Every entry in this file is a machine-learned estimate of what the listed functional would return, not a calculated or measured result. Some random noise has been added.

Q: What is the surrogate HSE06 binding energy of the added interstitial for the In4V cluster in Si with an extra Hf atom between lattice sites attached (remark: all defects neutral)? A: 1.1 eV.
Within the surrogate HSE06 approximation, the pair binding energy (energy of the isolated neutral defects minus that of the neutral pair) for the nearest-neighbour configuration of the Na_i defect and C occupying one Ge site in SiGe, ordered as zinc blende (the real alloy is random) takes the value 0.17 eV.
With exchange and correlation described by surrogate HSE06, the pair binding strength (energy by which the neutral pair lies below its separate neutral constituents) for Ba on the Si sublattice immediately neighbouring substitutional Sr on the Ge site in SiGe, ordered as zinc blende (the real alloy is random) is 2.3 eV.
For the Au_i defect adjacent to the Ti_i defect in silicon, the neutral-pair binding energy (positive when the pair is more stable than its separate neutral parts) expected from surrogate HSE06 is 1.14 eV.
The table lists the surrogate HSE06 stepwise interstitial binding energy for one Pd atom in an interstitial position bound to the vacancy-dopant cluster Sb2V in Ge (remark: all defects neutral) as 2.1 eV.
Entry for substitutional Pd on the Ge site immediately neighbouring S at a site normally held by Ge in SiGe, ordered as zinc blende (the real alloy is random): surrogate HSE06 neutral-state binding energy = 1.5 eV.
The predicted neutral binding energy (referenced to the two isolated neutral defects, positive if pairing is favoured) for the Ag-on-Si substitution immediately neighbouring the Ni_i defect in SiGe, ordered as zinc blende (the real alloy is random), using surrogate HSE06, is about 1.4 eV.
For the defect-pair binding energy (all species neutral, positive for attraction) for a defect pair in SiGe (F-43m) with the P_Si substitutional defect next to one vanadium atom in an interstitial position, the surrogate HSE06 value is about 1.1 eV.
The surrogate HSE06 result for the trap binding energy (last interstitial only, all species neutral, positive if trapped) of a vacancy with one Bi on neighbouring lattice sites in Si (Fd-3m) with a single Cu interstitial attached is 3.13 eV.
Our surrogate HSE06 estimate of the complex binding energy (sum of the two neutral formation energies minus that of the neutral pair) for the nearest-neighbour configuration of O substituting for Ge and a single C atom replacing Ge in germanium is 0.3 eV.
With the surrogate HSE06 functional, the binding energy for interstitial Mo and an extra Ru atom between lattice sites side by side in germanium (remark: all defects neutral) works out to 1.0 eV.
For the total binding energy for the vacancy-dopant cluster BiGa3V in Ge (remark: all defects neutral), the surrogate HSE06 value is about 3.6 eV.
For a single Sc atom replacing Si and substitutional Ti on the Si site in adjacent positions in the silicon lattice (remark: all defects neutral), the binding energy expected from surrogate HSE06 is 2.3 eV.
For an interstitial Co atom next to the Ba-on-Ge substitution in SiGe, ordered as zinc blende (the real alloy is random), the surrogate HSE06 pairing energy (isolated neutral defects minus neutral pair, positive if bound) is 2.3 eV.
For the pairwise binding energy for Ga on the Si sublattice adjacent to La at a site normally held by Si in SiGe, ordered as zinc blende (the real alloy is random) (remark: all defects neutral), the surrogate HSE06 value is 0.6 eV.
The surrogate HSE06 data give the pairing energy (isolated neutral defects minus neutral pair, positive if bound) for a defect pair in Si (Fd-3m) with an extra Ta atom between lattice sites next to Mn at a site normally held by Si as 2.7 eV.
